These calculated values have been blurred a little, so none is exact.

Within approximate r2SCAN+rVV10, the work of separation for Pt(111) on HfO2(101) (tetragonal zirconia structure) (remark: this method failed a lab check: a work of adhesion's change between two substrates) comes to 1.19 J/m².
In the case of the PtSn$_{2}$(110)/TaTe$_{2}$(20-1) interface, the work of separation from approximate r2SCAN+rVV10 is 0.25 J/m².
Applied to the AlGa$_{3}$N$_{4}$(010) [wurtzite (11-20)]/InGaP$_{2}$(100) [zincblende (110)] interface, approximate r2SCAN+rVV10 gives the work of separation as about 0.91 J/m².
[approximate r2SCAN+rVV10] The work of separation for the LaOF(100)/ZnTe(100) interface is about 0.52 J/m².
For P-3m1 HfTe2(0001) on I-42d ZnSnAs2(110) (remark: this method failed a lab check: work of separation), the work of separation expected from approximate r2SCAN+rVV10 is 0.2 J/m².
System: the ZrGe(001)/AgGaTe$_{2}$(110) interface (remark: this method failed a lab check: work of separation); functional: approximate r2SCAN+rVV10; work of separation: 0.64 J/m².
The approximate r2SCAN+rVV10 data give the work of separation for the K(110)/NiAl(110) interface as about 1.31 J/m².
We consider the Ta(110)/TmMg(110) interface, for which the approximate r2SCAN+rVV10 work of separation is 2.86 J/m².
In the approximate r2SCAN+rVV10 description of the ErMg(111)/ThIr$_{5}$(0001) interface, the work of separation is about 6.7 J/m².
